These calculated values have been blurred a little, so none is exact

monoclinic HfO2, diffusion of interstitial Fe, +3 charge state, unpaired electrons: 3 by approximate hybrid DFT (HSE06) (remark: If the spin changes on the way, to 5 unpaired electrons, the barrier in r2SCAN could be as low as 3.09 eV; If the spin changes on the way, to 5 unpaired electrons, the barrier in HSE06 could be as low as 2.86 eV) -> migration barrier for 3D diffusion 3.65 eV
α-quartz SiO2 (space group P3221), defect pair of an As dopant on a Si site and a vacancy on the O sublattice by approximate hybrid DFT (HSE06) (remark: at or just beyond a band edge in HSE06) -> (1-/2-) thermodynamic transition level above the valence band edge 7.79 eV
beta-Ga2O3 (space group C2/m), defect pair of a C dopant on an O site and a C dopant on an O site by approximate hybrid DFT (HSE06) (remark: the host may rearrange around C_O(+2)) -> complex binding energy (C(O)⁰ + C(O)²⁺ ⇌ (C(O)–C(O))²⁺, energy cost of separating the pair) 3.17 eV
α-SnO (space group P4/nmm), defect pair of an In dopant on a Sn site and a Na dopant on a Sn site by approximate hybrid DFT (HSE06) -> complex binding energy (neutral pair from neutral constituents, energy cost of separating the pair) 0.16 eV